Estimates for ideal, clean interfaces

We ran ML-r2SCAN+rVV10 on a MgTiO3(0001)/Pd3P2S8(0001) junction and found that its work of separation per unit area is 0.16 J m-2.
When R3m RbIO3(11-20) on Pnma YCrO3(100) is calculated with ML-r2SCAN+rVV10, the work of separation per unit area is 1.03 J m-2.